Surrogate-model predictions for real and hypothetical materials (not calculations):

Na3LiK3Se5 (P-1, No. 2) by ML-DFT-r2SCAN → predicted band gap 0.8 eV
ZnCaAs2 (P4/nmm, No. 129) by ML-DFT-r2SCAN → resistivity at 300 K 28 μΩ cm
MgTc/a-Al2O3 by ML-DFT-r2SCAN (remark: a learned potential made the glass; this method failed a lab check) → effective work function 3.4 eV
AgMn3Zr3YLa6S20 (C2/c, No. 15) by ML-r2SCANh → electronic permittivity 7.0